Estimates, from a fitted model

For each compound: ML-estimated electrical resistivity [μΩ cm]; ML-estimated isotropic shear modulus [GPa]; ML-estimated melting point [kelvin]; ML-estimated Debye θ [K]
CHfNZr: 21.0, 184, 3469, 581
Ga2Ni: 10.8, 43.9, 1051, 341
DyFe2Si2Ge: 199, 79, 1543, 442
YPdSi: 70, 59, 1853, 327
B2Hg2Sm: 47.3, 45.9, 1376, 253
Ba5TiTl3: 241, 10.4, 913, 120
Ir5Ta6Zr: 72, 100, 2653, 280
CCdRh3: 42.7, 78, 1501, 334
Zr4FeC3: 111, 106, 2603, 523
Al4Ta3: 57, 94, 1989, 398
Ce1.2Zr0.8Ni: 120, 20.6, 1069, 190
CRh3Yb: 92, 66, 1691, 287
CHfSnTi: 31.9, 87, 2294, 391
Ca3Co4Si13: 74, 68, 1368, 533
Ca4Cd2Ce6Pt10Sn3: 70, 33.3, 1574, 195
GdGe4Ru9: 138, 87, 1884, 342
CNi2Si: 22.9, 88, 1380, 510
SrFeNiSb2: 111, 25.2, 1232, 210
CeCoAsO: 358, 52, 1863, 325
Ag9Eu2Mg3P7: 92, 31.3, 1210, 235
Ir2SnYb: 37.4, 57, 2018, 216
CdPbRh2: 16.2, 44.3, 1387, 229
EuRhBi: 149, 29.5, 1425, 174
AuFe4Ga18Sr2: 84, 45.0, 994, 304